Calculated results with some random noise added

approximate HSE06 predicts that C on O's site next to Ga on In's site in bixbyite In2O3 (Ia-3) (remark: C_O–Ga_In(+6) may not be converged) has a trap level Et − Ev (6+/4+) of 1.65 eV. approximate HSE06 predicts that a nearest-neighbor Fe(Ga)–Zn(Ga) pair in hexagonal gallium mononitride has a trap level Et − Ev (0/1−) of 0.86 eV. approximate HSE06 predicts that vanadium on the silicon site neighboring a fluorine interstitial defect in 4H-carborundum has a trap level Et − Ev (1+/0) of 1.37 eV. approximate HSE06 gives a nearest-neighbor Ca(Hf)–W(Hf) pair in baddeleyite-type hafnium dioxide a trap level Et − Ev (1−/2−) of 3.81 eV. approximate HSE06 predicts that a nearest-neighbor Zr(Y)–O(i) pair in cubic yttrium(III) oxide has a trap level Et − Ev (1−/2−) of 5.77 eV. approximate HSE06 gives a nearest-neighbor La(Zr)–H(i) pair in monoclinic zirconium oxide a trap level Et − Ev (1+/0) of 0.06 eV. approximate HSE06 gives a nearest-neighbor Na(Sn)–Vac(O) pair in alpha-tin(II) oxide (P4/nmm) (remark: at or just beyond a band edge in HSE06) a trap level Et − Ev (1+/1−) of 0.62 eV. approximate HSE06 predicts that a nearest-neighbor Be(C)–Sn(C) pair in carbon (Fd-3m) has a trap level Et − Ev (0/1−) of 4.42 eV. approximate HSE06 gives a nearest-neighbor N(O)–Sn(Si) pair in α-quartz silicon(IV) oxide a trap level Et − Ev (1+/0) of 1.22 eV. approximate HSE06 gives Al on Sc's site next to F on O's site in cubic Sc2O3 (Ia-3) a trap level Et − Ev (1+/0) of 5.14 eV. approximate HSE06 gives Si vacancy in zinc-blende SiGe (F-43m) (an ordered alloy) a trap level Et − Ev (1+/0) of -0.03 eV. approximate HSE06 predicts that Si on Al's site next to interstitial H in alpha-Al2O3 (R-3c) has a trap level Et − Ev (0/1−) of 6.24 eV. approximate HSE06 predicts that a nearest-neighbor Mg(Hf)–Sc(Hf) pair in hafnium zirconate (Pc) (ordered alloy phase) has a trap level Et − Ev (1−/3−) of 1.84 eV. approximate HSE06 predicts that F on O's site next to N on O's site in hexagonal La2O3 (P-3m1) has a trap level Et − Ev (0/2−) of 5.03 eV. approximate HSE06 gives Zr(Si) in β-trisilicon tetranitride (remark: some electrons of Zr_Si(-2) may be the host's own) a trap level Et − Ev (1−/2−) of 4.86 eV. approximate HSE06 gives O(i) in monoclinic gallia a trap level Et − Ev (0/2−) of 3.44 eV.